Machine-learning estimates, not calculations

* ferroelectric orthorhombic HfO$_2$, Ca–Lu complex (CaHf–LuHf): estimated HSE06 hybrid DFT binding energy of the complex ((Ca$_{\mathrm{Hf}}$–Lu$_{\mathrm{Hf}}$)$^{2+}$ from Ca$_{\mathrm{Hf}}^{0}$ + Lu$_{\mathrm{Hf}}^{1+}$ + h⁺, positive = bound) 0.87 eV